ML-PBEsol+SOC gives LiZn3Ga (Cmcm) a resistivity at 300 K of 11 μΩ cm.
ML-r²SCAN gives Ba8Zn3Cu9Si4 (P-6m2, hexagonal) a predicted band gap of 0.0 eV.
ML-r²SCAN predicts that the (001) surface plane of K2SnSe8O26 (P-1, triclinic) has a surface energy of 0.2 J/m2.
ML-r²SCAN+U gives La2Cu3O6 (Cmm2, orthorhombic) an electron effective mass of 2.1 m_e.
ML-r²SCAN+rVV10 with HSE06 band edges gives hexagonal CdSe(0001)A/hexagonal Si3N4(0001) a valence offset (film less substrate) of 0.1 eV.
ML-r²SCAN+rVV10 predicts that TlBiTe2(01-12) grown on hexagonal MoTe2(0001), lattice match 2 (remark: this method failed a lab check) has a work of separation of 0.3 J/m².
ML-r²SCAN gives the (101) surface plane of Y4Ti2Ir2Pt9Rh7 (I4/mmm, tetragonal) a work function of 4.3 eV.
ML-r²SCAN gives SrPd4Ge (Pnma, orthorhombic) a shear modulus of 35 GPa.
ML-r²SCAN predicts that V3Ga4 (P2/m, monoclinic) has a formation energy of -0.2 eV/atom.
ML-r²SCAN+rVV10 gives BeSnS2 (P21/c, monoclinic) (temperature: 300) a mean lattice thermal conductivity with one isotope of each element at 300 K by the Boltzmann equation in r2SCAN of 3.0 W/(m K).
ML-r²SCAN+rVV10 with HSE06 band edges predicts that P63/mmc Re(0001) on Cm ScAl3N4(010) [wurtzite (11-20)] (remark: this method failed a lab check) has an electron barrier of 2.2 eV.
ML-r²SCAN+rVV10 with HSE06 band edges gives Bi3Se4(0001) on BaHBr(001) (remark: this method failed a lab check) an electron barrier of 2.7 eV.
ML-GGA-PBEsol gives the (110) surface plane of Sc3NTe (Pm-3m, cubic) a surface energy of 0.9 J/m2.
ML-r²SCAN gives C15H14O2 (P-1) (remark: without LO-TO splitting) a highest zone-center phonon of 3148 cm-1.
ML-r²SCAN predicts that Y3Sc3Ge4Pd14 (I4/mmm, tetragonal) has a predicted band gap of 0.0 eV.
ML-r²SCAN predicts that SrWO4 (Pmn21, orthorhombic) has a mean linear thermal expansion at 300 K of 13 ppm/K.
ML-r²SCAN with hybrid band edges predicts that MoSe2 monolayer with an Al0.8Si0.2O1.6 overlayer (remark: a learned potential made the glass; this method failed a lab check) has an electron barrier of 1.8 eV.
ML-r²SCAN gives the (116) surface plane of ErPt5Ga2 (I4/mmm, tetragonal) a work function of 4.6 eV.
ML-r²SCAN gives Hf5Ge3C (P63/mcm, hexagonal) a mean linear thermal expansion at 300 K of 8 ppm/K.
ML-r²SCAN+rVV10 gives the (0001) surface of SrCu2GeS4 (P3221) an ionization potential of 3.9 eV.
an ML model of the study of adsorption in HSE06 (starting from r²SCAN's structures) predicts that the (001) surface plane of Y4PTe3 (I4/mmm, tetragonal) has an adsorption energy of O by HSE06 of -0.9 eV.
ML-r²SCAN predicts that Sc4Rh2Ge (P4/m) has a bulk modulus of 106 GPa.
ML-r²SCAN gives a-(ZnO)0.553(HfO2)0.277(Ga2O3)0.064(SnO2)0.106 (remark: a learned potential made the glass) a static dielectric constant of 15.
ML-r²SCAN gives a-Ge18Se78S4 (at.%) (remark: a learned potential made the glass) a static dielectric constant of 8.